Properties predicted by machine learning for known or invented materials (not simulated directly):

Pd8Au7Ag3 [Cmmm, orthorhombic], (100) face
functional: ML-r2SCAN+rVV10
work function Φ: 5.17 eV

amorphous 38.1La₂O₃·20.6Ta₂O₅·22.2TiO₂·19TeO₂
functional: ML-r2SCAN+rVV10
remark: a learned potential made the glass
tensile modulus: 79 GPa

Y2RuCu4Ge2 [P-4m2, tetragonal]
functional: ML-DFT-r2SCAN
ρ(300 K): 42.6 uOhm cm

junction between β-Al0.75Ga1.25O3 and β-Lu2O3, coherently strained to (001)-oriented β-Al0.25Ga1.75O3
functional: an ML model of a dielectric-dependent hybrid+SOC
remark: this method failed a lab check
valence band lineup (β-Al0.75Ga1.25O3 measured from β-Lu2O3): -0.66 eV

SiCrSO6 [P4_2nm, tetragonal]
functional: ML-r2SCAN+U
average electron effective mass: 4.1 mₑ

MoP(0001)/Sb2Te2Se(0001) interface
functional: ML-r2SCAN+rVV10
remark: this method failed a lab check
work of separation W_sep: 2.27 J/m^2

TbAs(100)/Rb3AuO(100) interface
functional: ML-r2SCAN+rVV10
remark: this method failed a lab check
work of separation W_sep: 0.85 J/m^2

CaRhIO6 [P-31c, trigonal], (10-13) face
functional: ML-r2SCAN+rVV10
VBM depth below vacuum: 5.59 eV

Co(0001) on NaF(001) (rock salt structure)
functional: ML-r2SCAN+rVV10 with HSE06 band edges
Schottky barrier Φn: 4.14 eV

Ru(0001)/single-layer ZrNCl contact
functional: ML-r2SCAN+rVV10 with HSE06 band edges
remark: this method failed a lab check
Schottky barrier Φn: 0.10 eV

CoSc9Fe2Ta3Nb9O48 [P1]
functional: ML-DFT-HSE06
estimated energy band gap: 3.28 eV

W2Al [I4/mcm, tetragonal], (211) face
functional: ML-r2SCAN+rVV10
work function Φ: 4.64 eV

PtSnO4 [I4_1md, tetragonal], oxygen self-interstitial
functional: ML-r2SCAN with HSE06 band edges
remark: further charges may be stable
(+/0) donor level above the valence band: 0.49 eV

BaCa8In9Ag3 [Cmmm, orthorhombic]
functional: ML-DFT-r2SCAN
ħω_p: 3.55 eV

junction between In0.25Al0.5625Ga0.1875As0.0625P0.9375 and Al0.375Ga0.625As0.3125Sb0.6875, coherently strained to (001)-oriented InAs
functional: ML-HSE06+SOC
remark: this method failed a lab check
valence band lineup (In0.25Al0.5625Ga0.1875As0.0625P0.9375 measured from Al0.375Ga0.625As0.3125Sb0.6875): -0.59 eV

a-Ge35Se51Si14
functional: ML-DFT-HSE06
remark: a learned potential made the glass
estimated Eg excluding tail states: 1.99 eV